Estimated by a model fitted to DFT

According to estimated r2SCAN+rVV10, Ga(010) on Co-ended CoSi(111) (FeSi structure) (remark: this method has passed no lab check, and failed one on pairs that react) has an interfacial work of separation of 2.48 J/m2.